Estimates, from a fitted model

For each compound: ML-estimated Debye temperature [K]; ML-estimated atomic volume Ω [Å^3]; ML-estimated formation enthalpy [eV/at.]
YV2 is 225 19.24 0.04
Mo0.23Ta0.77 is 277 17.47 -0.10
LuCdAu4 is 182 18.59 -0.49
BaSb is 177 41.2 -1.1
CaMn2Pb is 228 21.9 -0.21
CoRuSi is 441 11.90 -0.46
CeNbP3 is 350 19.14 -1.1
DyTiAs is 293 20.3 -1.1